ML-r2SCAN with HSE06's shift predicts that non-crystalline Hf0.52La0.27Al0.15Zr0.06O1.79 (remark: a learned potential made the glass; this method failed a lab check) has a predicted E_g (Tauc) of 5.51 eV.